Estimates for ideal, clean interfaces

crystal & method & remark & work of separation [J/m²] \\
\hline
Al(111) on V2C(110) (ζ-Fe2N structure) & ML-estimated r²SCAN+rVV10 & this method has passed no lab check, and failed one on pairs that react & 3.86 \\
Co$_2$MnGa(100) grown on Ta$_5$B$_6$(010) & ML-estimated r²SCAN+rVV10 & - & 5.53 \\
P63/mmc Mg(0001) on P6/mmm NdGa2(0001) & ML-estimated r²SCAN+rVV10 & - & 1.73 \\
CoB(001) grown on Ca$_2$ZnN$_2$(110) & ML-estimated r²SCAN+rVV10 & this method failed a lab check: work of separation & 2.07 \\